A fitted model's guesses for real and hypothetical materials:

| formula | space group | theory | result |
|---|---|---|---|
| Rh7Sn6Ag2Al3Sc8Y3 | I-4m2 | ML-DFT (r2SCAN) | bulk resistivity times mean free path along the axis where the product is largest 62 ×10⁻¹⁶ Ω m² |
| Au3Rh18IrFe3Cr5 | P4/mcc | ML-DFT (r2SCAN) | mean atomic volume 13.9 Å³ per atom |
| Sc3Ta2Zn4Ge3Ir | I4/mcm | ML-DFT (r2SCAN) | T_lum (film thickness 10 nm) 24.7 % |
| MgSeO4 | Pnc2 | ML-DFT (r2SCAN) | electron mass parallel to the c-axis 0.52 mₑ |